Estimated by a model fitted to DFT

I4/m Nb4N5(100) on Pm-3m LuPd(100) was studied in ML-predicted r2SCAN+rVV10, where its ideal work of separation (W_sep) equals 3.62 J/m2.
NaLuS2(10-14) on a PdS2(001) substrate was studied in ML-predicted r2SCAN+rVV10, where its ideal work of separation (W_sep) equals 0.56 J/m2.
Within ML-predicted r2SCAN+rVV10, Ir2P(100) on a Ni3Sn4(100) substrate is found to have an ideal work of separation (W_sep) of 4.02 J/m2.
Within ML-predicted r2SCAN+rVV10, Im-3m W(111) on Fddd TiGe2(010) is found to have an ideal work of separation (W_sep) of 4.17 J/m2.
Within ML-predicted r2SCAN+rVV10, Pm-3m CsPbBr3(110) on Pnma LaYO3(100) is found to have an ideal work of separation (W_sep) of 0.67 J/m2.
Within ML-predicted r2SCAN+rVV10, Cu(110) on a Hf2Te(100) substrate is found to have an ideal work of separation (W_sep) of 2.25 J/m2.
VH2(111) on an Al4C3(0001) substrate was studied in ML-predicted r2SCAN+rVV10 (remark: this method failed a lab check: work of separation), where its ideal work of separation (W_sep) equals 0.91 J/m2.
Within ML-predicted r2SCAN+rVV10, SrPd5(11-21) on a Pt(110) substrate is found to have an ideal work of separation (W_sep) of 3.49 J/m2.
ScSb(100) on a DyCl3(001) substrate was studied in ML-predicted r2SCAN+rVV10 (remark: this method failed a lab check: work of separation), where its ideal work of separation (W_sep) equals 0.27 J/m2.
HoS(100) on an Ag2BaS2(0001) substrate was studied in ML-predicted r2SCAN+rVV10 (remark: this method failed a lab check: work of separation), where its ideal work of separation (W_sep) equals 1.16 J/m2.
IrO2(110) on a HgI2(001) substrate was studied in ML-predicted r2SCAN+rVV10 (remark: this method failed a lab check: work of separation), where its ideal work of separation (W_sep) equals 0.76 J/m2.
Pm-3m KMgF3(100) on Fm-3m BaS(100) was studied in ML-predicted r2SCAN+rVV10, where its ideal work of separation (W_sep) equals 0.5 J/m2.
LaMg(100) on a Mn3Ga(001) substrate was studied in ML-predicted r2SCAN+rVV10, where its ideal work of separation (W_sep) equals 2.39 J/m2.
Within ML-predicted r2SCAN+rVV10, LaPd3(110) on a MoN(10-10) substrate is found to have an ideal work of separation (W_sep) of 2.9 J/m2.
Fm-3m Ag(111) on I-42d CuBSe2(110) was studied in ML-predicted r2SCAN+rVV10 (remark: this method failed a lab check: work of separation), where its ideal work of separation (W_sep) equals 0.62 J/m2.
I4/mcm Fe2B(101) on P4/nmm ThOTe(001) was studied in ML-predicted r2SCAN+rVV10 (remark: this method failed a lab check: work of separation), where its ideal work of separation (W_sep) equals 1.05 J/m2.
Th2N2Te(103) on a TbNiSb(110) substrate was studied in ML-predicted r2SCAN+rVV10, where its ideal work of separation (W_sep) equals 1.24 J/m2.
Within ML-predicted r2SCAN+rVV10, R-3m PdCoO2(0001) on I4/mcm Mo5Si3(100) is found to have an ideal work of separation (W_sep) of 5.32 J/m2.
LaMg(100) on an YbIn(100) substrate was studied in ML-predicted r2SCAN+rVV10, where its ideal work of separation (W_sep) equals 2.13 J/m2.
TbHg(110) on a Cu3Sn(100) substrate was studied in ML-predicted r2SCAN+rVV10, where its ideal work of separation (W_sep) equals 2.17 J/m2.
NiSb2(101) on a Li(100) substrate was studied in ML-predicted r2SCAN+rVV10, where its ideal work of separation (W_sep) equals 1.83 J/m2.
Within ML-predicted r2SCAN+rVV10, LiF(100) on a SiSe2(110) substrate is found to have an ideal work of separation (W_sep) of 0.17 J/m2.
Within ML-predicted r2SCAN+rVV10, ZnIn2Te4(001) on an InGaAs2(100) [zincblende (110)] substrate is found to have an ideal work of separation (W_sep) of 0.62 J/m2.
Within ML-predicted r2SCAN+rVV10, CdTe(100) on a BP(110) substrate is found to have an ideal work of separation (W_sep) of 0.38 J/m2.